Crystal, Space group, System, Functional, Remark, Result
Al2O3–Ti3Sc interface, -, -, ML-DFT (r2SCAN), a learned potential made the glass; this method failed a lab check, effective work function 3.55 eV
6H-SiC(000-1)–Ta2AlC interface, -, -, ML-DFT (r2SCAN), -, interface energy 0.50 J/m²
KNbO3/KTa0.5Nb0.5O3 on LaScO3(001), -, -, an ML model of a dielectric-dependent hybrid+SOC, this method failed a lab check, electron barrier from the first layer into the second 0.27 eV
Pb3(PO4)2, P3, (0001) surface, ML-DFT (PBEsol), -, ionization energy 5.41 eV
ScMgHfAg intermetallic, P4mm, -, ML-DFT (PBEsol), -, bulk modulus 75 GPa
amorphous Al65Ti16Zr11Y8 oxide, -, -, ML-r2SCAN+rVV10, a learned potential made the glass, density 3.81 g/cm³
lanthanum bismuth telluride LaBi2Te6, Pnma, (301) surface plane, ML-DFT (r2SCAN), -, surface energy 0.26 J/m2
ordered Mg0.25Zn0.75S, P-43m, -, ML-hybrid DFT (HSE06), -, predicted band gap 3.55 eV
Fe8LuHoBa2O14, P21, -, ML-r2SCAN+U, -, hole mass 27.3 m_e
P42/mnm IrO2(100) on Fm-3m LaP(100), -, -, ML-r2SCAN+rVV10 with HSE06 band edges, this method failed a lab check, electron barrier -0.11 eV
Ba2CaBi2 intermetallic, P-3m1, "(11-21) surface plane, from the bulk band edges", ML-hybrid DFT (HSE06), -, ionization energy 3.15 eV
a-Si25.8Mg7.5Ti2.5O64.2, -, -, ML-r2SCAN with HSE06's shift, a learned potential made the glass; this method failed a lab check, predicted Tauc gap 4.64 eV